Task: estimate the ML-DFT-r2SCAN result for the (100) surface of Gd2Po2O7 (space group Fd-3m).
Answer: surface energy 0.82 J m-2

Task: estimate the ML-DFT-r2SCAN result for the (21-30) surface of LiBa3Os2O9 (space group P63/mmc).
Answer: surface energy 0.74 J m-2

Task: estimate the ML-DFT-r2SCAN result for the (001) surface of Al4FeCu2O8 (space group P1).
Answer: surface energy 1.19 J m-2

Q: What does ML-DFT-r2SCAN give for the (100) surface of PdSiTe4 (space group Cmc21)?
A: The surface energy is 0.14 J m-2.

Task: estimate the ML-r2SCAN+rVV10 result for Cs3La5InSi3Ge12N27(11-1) surface (space group Cm, no. 8).
Answer: surface energy 1.50 J m-2

Task: estimate the ML-r2SCAN+rVV10 result for Ta3Bi4Te2(10-17) surface (space group R-3m, no. 166).
Answer: surface energy 0.33 J m-2

Task: estimate the ML-DFT-r2SCAN result for ordered PdSe0.5S0.5(111) surface (space group P42/mcm, no. 132).
Answer: surface energy 0.73 J m-2

Task: estimate the ML-DFT-r2SCAN result for Ra2IF3(001) surface (space group P4/nmm, no. 129).
Answer: surface energy 0.07 J m-2

Task: estimate the ML-r2SCAN+rVV10 result for CuGaSeS(101) surface (space group Pmm2, no. 25).
Answer: surface energy 0.62 J m-2

Task: estimate the ML-DFT-r2SCAN result for DyAgO2(01-18) surface (space group R-3m, no. 166).
Answer: surface energy 0.95 J m-2

Task: estimate the ML-DFT-r2SCAN result for Mo6ZnGa4Al(130) surface (space group Cm, no. 8).
Answer: surface energy 2.10 J m-2

Task: estimate the ML-DFT-r2SCAN result for Fe5Ag4(103) surface (space group I4/mmm, no. 139).
Answer: surface energy 1.46 J m-2

Task: estimate the ML-r2SCAN+rVV10 result for Ba3Mo8Se16(10-11) surface (space group P-3m1, no. 164).
Answer: surface energy 0.61 J m-2

Task: estimate the ML-DFT-r2SCAN result for Sc2CdS4 thiospinel(100) surface.
Answer: surface energy 0.69 J m-2

Task: estimate the ML-DFT-r2SCAN result for the (0001) surface of Mo2Ta2SnC3Sb (space group P3m1).
Answer: surface energy 0.07 J m-2

Q: What does ML-r2SCAN+U give for Ba3VO5(201) surface (space group P4/mmm, no. 123)?
A: The surface energy is 0.66 J m-2.

Task: estimate the ML-r2SCAN+U result for Tl2Pt5O10(011) surface (space group Cmcm, no. 63).
Answer: surface energy 1.01 J m-2

Task: estimate the ML-DFT-r2SCAN result for the (100) surface of Mg3In4Se9 (space group C2).
Answer: surface energy 0.50 J m-2

Q: What does ML-DFT-r2SCAN give for ordered Pt4Ga0.5Al0.5Ge3(10-1) surface (space group Pm, no. 6)?
A: The surface energy is 1.30 J m-2.

Q: What does ML-r2SCAN+rVV10 give for C8H7NO2S(001) surface (space group P21, no. 4)?
A: The surface energy is 0.11 J m-2.

Q: What does ML-DFT-r2SCAN give for ScMg2Au(001) surface (space group Cmcm, no. 63)?
A: The surface energy is 1.08 J m-2.

Task: estimate the ML-DFT-r2SCAN result for SnNb6S8(0001) surface (space group P-3, no. 147).
Answer: surface energy 0.48 J m-2

Q: What does ML-DFT-r2SCAN give for Ac3Nb2Si4O8(041) surface (space group Cmcm, no. 63)?
A: The surface energy is 1.03 J m-2.

Q: What does ML-DFT-r2SCAN give for MgKSnIrSbO8(100) surface (space group P2, no. 3)?
A: The surface energy is 0.55 J m-2.

Q: What does ML-DFT-PBEsol give for Zr4TiWTc4C5(010) surface (space group Pma2, no. 28)?
A: The surface energy is 2.00 J m-2.

Task: estimate the ML-r2SCAN+rVV10 result for In2TeSe2(114) surface (space group I41md, no. 109).
Answer: surface energy 0.51 J m-2

Q: What does ML-DFT-r2SCAN give for CaAc3(0001) surface (space group P63/mmc, no. 194)?
A: The surface energy is 0.59 J m-2.

Task: estimate the ML-DFT-r2SCAN result for the (100) surface of K2Sc2HfS6 (space group C2/m).
Answer: surface energy 0.40 J m-2

Task: estimate the ML-DFT-r2SCAN result for Cs2Rb3GdVHF11(110) surface (space group I4mm, no. 107).
Answer: surface energy 0.30 J m-2

Task: estimate the ML-DFT-r2SCAN result for RaCaTi2O6(101) surface (space group P4/mmm, no. 123).
Answer: surface energy 1.05 J m-2

Task: estimate the ML-DFT-r2SCAN result for Sr2CaGaN3(010) surface (space group C2/c, no. 15).
Answer: surface energy 0.89 J m-2

Q: What does ML-DFT-r2SCAN give for Y2Th3N6(110) surface (space group C2/m, no. 12)?
A: The surface energy is 1.03 J m-2.